Output of a DFT surrogate for possibly hypothetical materials (not calculations):

When the (113) surface of Lu3Hf2N4 (C2/m) is calculated with ML-r²SCAN, the work function is 2.71 eV. When a (21-30) slab of trigonal Sr<sub>2</sub>PdSc<sub>6</sub> (P-3m1, #164) is calculated with ML-r²SCAN, the work function is 2.88 eV. When the (21-31) surface of BaPd3Zn2 (P6/mmm) is calculated with ML-r²SCAN, the work function is 3.40 eV. When a (011) slab of orthorhombic Ta<sub>3</sub>Nb<sub>14</sub>CrGa<sub>2</sub> (Fmmm, #69) is calculated with ML-r²SCAN, the work function is 3.91 eV.